Properties predicted by machine learning for known or invented materials (not calculations)

When amorphous Se54Sb36Ga10 is calculated with ML-DFT-HSE06 (remark: a learned potential made the glass), the predicted Eg (without band tails) is 1.82 eV.
When amorphous Sc42Si30Sr28 oxynitride with 21% N is calculated with ML-DFT-HSE06 (remark: a learned potential made the glass), the predicted electronic band gap taking tail states into account is 4.06 eV.
When amorphous Ge23Te58As19 is calculated with ML-DFT-HSE06 (remark: a learned potential made the glass), the predicted Eg (without band tails) is 1.34 eV.
We ran ML-DFT-HSE06 on amorphous S64Te13Ge12Si11 (remark: a learned potential made the glass) and found that its predicted Eg (without band tails) is 2.53 eV.
When amorphous S73Ge18Ga9 is calculated with ML-DFT-HSE06 (remark: a learned potential made the glass), the predicted Eg (without band tails) is 2.78 eV.
When amorphous As9Ga18S73 is calculated with ML-r²SCAN+D3 (remark: a learned potential made the glass), the predicted Eg (without band tails) is 1.68 eV.
We ran ML-r²SCAN+D3 on amorphous Te41Se38Sb21 (remark: a learned potential made the glass) and found that its predicted Eg (without band tails) is 0.95 eV.
When amorphous Ge93Th7 oxynitride with 35% N is calculated with ML-DFT-r2SCAN (remark: a learned potential made the glass), the predicted electronic band gap taking tail states into account is 2.57 eV.
When amorphous Y0.45Si0.34Ta0.21O1.25N0.42 is calculated with ML-DFT-HSE06 (remark: a learned potential made the glass), the predicted electronic band gap taking tail states into account is 4.00 eV.
When amorphous Al2O3-SiO2-Sc2O3 (molar ratio 29:55.1:15.9) is calculated with ML-DFT-r2SCAN (remark: a learned potential made the glass), the predicted electronic band gap taking tail states into account is 4.28 eV.
We ran ML-r²SCAN+D3 on amorphous As39Te32S22Ge7 (remark: a learned potential made the glass) and found that its predicted Eg (without band tails) is 1.29 eV.
When amorphous Se82As13Sb5 is calculated with ML-r²SCAN+D3 (remark: a learned potential made the glass), the predicted Eg (without band tails) is 1.47 eV.